Machine-learning estimates, not calculations

We ran ML-estimated r2SCAN+rVV10 on HfTe3 (001) [P21/m] on top of Sb2Se3 (100) [Pnma] (remark: this method failed a lab check: work of separation) and found that its ideal work of separation is 0.26 J/m^2.